# Output of a DFT surrogate for real and hypothetical materials

formula & symmetry & system & theory & remark & result \\
\hline
(Al₂O₃)₀.₆₇(Sc₂O₃)₀.₂(La₂O₃)₀.₁₃ glass & - & - & ML-r²SCAN+rVV10 & a learned potential made the glass & density (d) 3.83 g/cm^3 \\
MgHoFe₂O₆ (magnesium holmium iron oxide) & P1̄ & - & ML-r²SCAN+U & - & B0 170 GPa \\
Cd₂SeTe(001) with a NbRh₃ overlayer & - & - & ML-r²SCAN with HSE06 band edges & this method failed a lab check & n-type Schottky barrier height 0.17 eV \\
Bi₄Ti₃O₁₂ (BIT) & P1̄ & - & ML-DFT-r2SCAN & - & mh* 2.60 m0 \\
Si₆As₈Te₃ & P3m1 & - & ML-r²SCAN+D4 & - & elastic shear modulus 19.9 GPa \\
La₅Al₂Ga₃Te₁₅ (lanthanum aluminum gallium telluride) & P2₁ & Ga/La site exchange, charge: 0 & ML-r²SCAN+rVV10 & - & swap energy ΔE_swap for two nearby atoms 2.18 eV \\
VSi₂O₆ & Pbca & - & ML-r²SCAN+U+rVV10 & - & estimated energy gap 1.50 eV \\
ScTi₅Ge₆ (scandium titanium germanide) & C2/m & (101̄)-oriented surface & ML-RPBE & - & ΔE_H (RPBE) 0.11 eV \\
In₄GaSe₆ (indium gallium selenide) & Cc & - & ML-DFT-HSE06 & - & estimated energy gap 0.06 eV \\
junction between Al₀.₈₇₅In₀.₁₂₅N and GaN on In₀.₂₅Al₀.₁₂₅Ga₀.₆₂₅N(0001) & - & - & ML-HSE06 + SOC & this method failed a lab check & CBO (second layer − the first layer) -0.66 eV \\
SrRhNpO₆ (strontium rhodium neptunium oxide) & P3̄1c & (0001)-oriented surface & ML-DFT-r2SCAN & - & ionisation energy 3.89 eV \\
K₂Na₂RaIn₂As₄ & Pnna & - & ML-r²SCAN+rVV10 & - & ΔEf -0.70 eV atom⁻¹ \\